Estimates from a network trained on simulations.

Formula	Symmetry	Functional	ε_inf
Mg5HfN4Br2	Amm2	ML-r2SCAN	4.55
Sr2BVO5	No. 46	ML-HSE06	3.67
TaVMo4O10	No. 2	ML-HSE06	7.05
Cu2SnSiSe4	No. 8	ML-HSEsol	9.3